Surrogate-model predictions

When the 1NN complex of a single W atom replacing Hf with Ta substituting for Hf in m-HfO2 is calculated with estimated HSE06 (remark: shallow levels aren't counted), the thermodynamic +3/+2 level above the valence band is 2.63 eV.